| Formula | Symmetry | Case | Functional | Remark | Result |
|---|---|---|---|---|---|
| B2YWO6 | P21/c | - | ML-HSE06 hybrid DFT | - | electronic dielectric constant 3.65 |
| NaCdInBr6 | Pnma | - | ML-DD-r²SCANH with spin-orbit coupling | - | predicted bandgap 4.79 eV |
| CsTh6Al9Si7P2 | P-6m2 | - | ML-r2SCAN meta-GGA | - | predicted bandgap 0.00 eV |
| CaSiSeO6 | P312 | 300 K | ML-r2SCAN meta-GGA | - | phonon thermal conductivity of the isotopically pure crystal 16.7 W/(m K) |
| SrS (strontium sulfide) | Fm-3m | phosphorus at the sulfur position | ML-HSE06 hybrid DFT | further charges may be stable | (0/-1) thermodynamic transition level above the valence band edge 1.60 eV |
| ErMn4Be | P-6m2 | (11-20) surface | ML-r2SCAN meta-GGA | - | E_vac − E_F 3.69 eV |
| Ga40Ge36Sb24 glass (at.%) | - | - | ML-r²SCAN+D3 | a learned potential made the glass | predicted bandgap without tail states 1.33 eV |
| glassy Ti57W21B22 (at.%) | - | - | ML-r2SCAN meta-GGA | a learned potential made the glass; the modulus is about 15% above a fully relaxed glass's | Young modulus 153 GPa |
| Sc8NiIr2Rh3 | R-3m | - | ML-r2SCAN meta-GGA | - | formation energy from the elements -0.87 eV per atom |
| Ca19SbCN9S2 | P63/mmc | - | ML-r2SCAN meta-GGA | - | predicted bandgap 0.95 eV |
| Ta2Te(101) | P4/nmm | - | ML-BEEF-vdW, on RPBE's structures | - | ΔE_ads of O* (DFT, BEEF-vdW) -1.44 eV |
| Zn4Se3S | P-43m | antisite sulfur on the zinc sublattice | ML-DD-RSH-CAM | further charges may be stable | (0/-1) thermodynamic transition level above the valence band edge 2.05 eV |
| Sm2Bi2SeSO4(100) | C2 | from the bulk band edges | ML-r2SCAN meta-GGA | 4f levels left out | ionisation energy 5.15 eV |
| ErFe2B2C | I4/mmm | - | ML-r2SCAN meta-GGA | - | electrical resistivity at 300 K 35.2 micro-ohm cm |
| amorphous La47Ta28Ti15Al10 oxide | - | - | ML-r²SCAN+rVV10 | a learned potential made the glass | mass density 6.35 g/cm³ |
| MgCr2PtO6 | Cmmm | copper in an interstitial position | ML-HSE06 hybrid DFT | further charges may be stable | (+1/0) thermodynamic transition level above the valence band edge 2.28 eV |
| CsNaH2 | Cmcm | - | ML-HSE06 hybrid DFT | - | predicted bandgap 3.72 eV |
| Be2ZnCu2Mo2O11 | F-43m | - | ML-r2SCAN meta-GGA | - | CBM effective mass 7.6 mₑ |
| BeMgGe2As4 | I-4 | - | ML-r2SCAN meta-GGA | - | directionally averaged lattice thermal conductivity κ_l at 300 K for a monoisotopic composition (Peierls–Boltzmann equation, r2SCAN) 23.9 W/(m K) |
| Tl2SrP2O7 | C2 | - | ML-r2SCAN meta-GGA | - | G 17.4 GPa |
| Sn14As47Sb10Te29 glass (at.%) | - | - | ML-r²SCAN+rVV10 | a learned potential made the glass | Young modulus 27.8 GPa |
| VTe2 contact to SnO monolayer | - | - | ML-r²SCAN+rVV10 | - | rigid work of separation 0.23 J m-2 |
| AlP0.3125As0.6875/In0.125Ga0.875As0.375P0.625 heterojunction, strained to GaP0.75Sb0.25 (001) | - | - | ML-HSE06+SOC | this method failed a lab check | VBM of AlAs0.6875P0.3125 relative to In0.125Ga0.875As0.375P0.625 -0.45 eV |
| crystalline Hf3YN4/HfO2 interface, interfacial oxygen 4.5 nm⁻² | - | - | ML-r2SCAN meta-GGA | a learned potential made the glass; this method failed a lab check | EWF 3.81 eV |